Surrogate-model predictions

Task: estimate the surrogate DFT-HSE06 result for a F-on-Te substitution next to a Si-on-Te substitution in zinc-blende CdTe [F-43m].
Answer: E_bind (isolated defects minus complex) for neutral pair from neutral constituents 0.81 eV

Q: What does surrogate DFT-HSE06 give for a substitutional Zn atom next to a Fe interstitial defect in diamond cubic Si [Fd-3m] (remark: shallow levels aren't counted)?
A: The transition level ε(−1/0) measured from the VBM is 0.63 eV.

Task: estimate the ML-estimated DFT-HSE06 result for O on C's site next to Zr on C's site in C [Fd-3m].
Answer: E_bind (isolated defects minus complex) for O_C⁻² + Zr_C⁰ → (O_C-Zr_C)⁻² 5.04 eV

Task: estimate the surrogate DFT-HSE06 result for a C-on-Si substitution next to a Sb-on-Si substitution in low quartz (SiO2).
Answer: E_bind (isolated defects minus complex) for C_Si⁰ + Sb_Si⁺¹ → (C_Si-Sb_Si)⁺¹ 0.58 eV

Q: What does estimated DFT-HSE06 give for diffusion of interstitial Si in WSe2 [P6_3/mmc] (bulk 2H, charge state -2)?
A: The migration barrier is 1.24 eV.

Q: What does ML-predicted DFT-HSE06 give for a Fe-on-Zr substitution next to a N-on-O substitution in ZrHfO4 [Pc] (an ordered alloy)?
A: The E_bind (isolated defects minus complex) for neutral pair from neutral constituents is 1.58 eV.

Task: estimate the ML-DFT-r2SCAN result for diffusion of interstitial Mo in GeO2 [P4_2/mnm] (rutile, charge state +1).
Answer: migration barrier 1.48 eV

Q: What does estimated DFT-HSE06 give for a vacancy of O next to interstitial Cr in ceria (CeO2) [Fm-3m]?
A: The E_bind (isolated defects minus complex) for V_O⁺² + Cr_i⁺³ → (V_O-Cr_i)⁺⁵ is -0.43 eV.